Predictions of a model fitted to DFT (not first-principles results):

Y$_2$Bi$_{12}$GeRuO$_{24}$ (R$\bar{3}$); ML-HSE06; estimated band-gap energy 2.05 eV
NaH$_3$Si$_2$O$_6$ (P$\bar{1}$); ML-HSE06; estimated band-gap energy 7.08 eV